Estimated by a model fitted to DFT

When the +2 state of Co_int in SiC (3C) is calculated with surrogate r2SCAN, the hopping barrier for long-range diffusion is 2.4 eV.